Values estimated by a neural network for real and hypothetical materials.

crystal & space group & functional & result \\
\hline
Gd8C8IBr4Cl3 & Cm & ML-HSE06 & predicted band gap 0.00 eV \\
V3Pt on CdS(0001) & - & ML-r2SCAN & interface energy 0.59 J/m² \\